Approximate values from a learned model for real and hypothetical materials (not first-principles results)

We ran ML-HSE06 on the (101) surface plane of tetragonal ScTaO4 (scandium orthotantalate) (I41/a) (from the bulk band edges) and found that its ionization energy is 7.17 eV.
When BaTh2GeNb2O12 (C2/c) is calculated with ML-HSE06, the predicted band gap is 5.41 eV.
We ran ML-r²SCAN+rVV10 with HSE06 band edges on a Pnma NaMgF3(010)/P-4m2 AlGaAs2(112) [zincblende (110)] junction and found that its valence offset (film less substrate) is -5.83 eV.
When Ti on Nb's site in Nb2O5 (C2/m) (in the growth that favours it most) is calculated with ML-r²SCAN with HSE06 band edges (remark: further charges may be stable), the formation energy with Fermi level in mid gap is 0.39 eV.
We ran ML-RPBE on the (20-1) monoclinic Sc-Al compound Sc4Al3 surface (C2/m) and found that its adsorption energy of H by RPBE is -0.71 eV.
When monoclinic ZrKAu2TeS (Pm) is calculated with ML-HSE06, the predicted band gap is 0.00 eV.
When trigonal hafnium zinc nitride (Hf2Zn2N) (P-3m1) is calculated with ML-GGA-PBEsol, the phonon-limited resistivity at 300 K is 22.8 μΩ cm.
We ran ML-RPBE on the (102) surface plane of tetragonal strontium tin phosphide (SrSnP2) (I-42d) and found that its adsorption energy of Cl by RPBE is -1.25 eV.
We ran ML-r²SCAN+rVV10 with HSE06 band edges on Fm-3m KH(100) on Pm-3m SrZrO3(100) and found that its valence offset (film less substrate) is 0.01 eV.
We ran ML-r²SCAN on the (112) tetragonal ZrTaSiBO8 surface (I-4m2) (from the bulk band edges) and found that its ionization energy is 8.03 eV.
We ran ML-HSE06 on Mg4TeS3 (P-43m) and found that its predicted band gap is 3.21 eV.
When the (10-11) surface of Sr3FN3 (R-3) (from the bulk band edges) is calculated with ML-r²SCAN, the ionization energy is 2.23 eV.
When a-Zn0.6Mg0.27Ga0.13O1.06 is calculated with ML-r²SCAN+rVV10 (remark: a learned potential made the glass), the Young's modulus is 98 GPa.
When RbTaO3 (Pmc21) is calculated with ML-r²SCAN, the bulk modulus is 109 GPa.
When tetragonal Mo-Pd compound Mo3Pd2 (I4/mmm) is calculated with ML-r²SCAN, the shear modulus is 89 GPa.
When one manganese and one palladium atom with their lattice sites swapped in tetragonal manganese palladium antimonide (MnPd7Sb2) (I4/mmm) (charge: 0) is calculated with ML-r²SCAN, the energy to exchange two nearby atoms is 0.38 eV.
We ran ML-r²SCAN on ZnAs3O8 (C2/m) and found that its mean electron mass is 0.61 m_e.
We ran ML-r²SCAN on amorphous Se64Zn19Sn17 oxide (remark: a learned potential made the glass) and found that its static dielectric constant is 9.7.
When the Rh_i defect in monoclinic copper manganese rhodium oxide (CuMnRhO6) (C2/c) (at the allowed chemical potentials that minimize its formation energy) is calculated with ML-r²SCAN with HSE06 band edges (remark: further charges may be stable), the formation energy with Fermi level in mid gap is 1.81 eV.
We ran ML-HSE06 with spin–orbit coupling on the interface of InGaP (In fraction 0.5625) with InGaAs (In fraction 0.0625) on a (001) GaAs substrate (remark: this method failed a lab check) and found that its hole barrier from the first layer into the second is -0.47 eV.
When monoclinic calcium scandium telluride (CaSc2Te4) (P2/m) is calculated with ML-r²SCAN+rVV10, the shear modulus is 26.1 GPa.
We ran ML-r²SCAN on a-Al0.91Hf0.06Si0.03O1.54 (remark: a learned potential made the glass) and found that its static dielectric constant is 9.0.
When triclinic NbZn15Sn16As24N8 (P1) is calculated with ML-r²SCAN, the shear modulus is 36.7 GPa.
We ran ML-r²SCAN on triclinic Sr-Zn-Ga compound Sr4ZnGa (P-1) and found that its plasma frequency is 1.83 eV.
We ran ML-r²SCAN+rVV10 with HSE06 band edges on a F-43m BAs(111)B/Pnma Sb2S3(100) junction and found that its valence offset (film less substrate) is 1.01 eV.
We ran ML-r²SCAN+rVV10 on tetragonal Hf-Zr-Sc-Pd compound Hf3Zr4Sc3Pd6 (P4/mmm) and found that its predicted band gap is 0.00 eV.
We ran ML-HSE06 on monoclinic Li6Zn2GaTe2As3 (Cc) and found that its predicted band gap is 1.93 eV.
When Hf9Yb2Tl2Al2C5 (Cmmm) is calculated with ML-r²SCAN+rVV10, the shear modulus is 92 GPa.
We ran ML-r²SCAN on the (112) surface plane of orthorhombic titanium aluminum carbide (Ti6AlC4) (Cmcm) and found that its surface energy is 2.32 J/m2.
When the OsB2/InGaP2(110) interface is calculated with ML-r²SCAN with HSE06 band edges (remark: this method failed a lab check), the electron barrier is 0.69 eV.
When the (0001) surface plane of rhombohedral calcium lanthanum oxide (CaLaO2) (R-3m) is calculated with ML-r²SCAN, the surface energy is 0.94 J/m2.
We ran ML-r²SCAN on the (01-12) surface of Ca8Gd6Cu3O18 (R-3m) and found that its work function is 2.60 eV.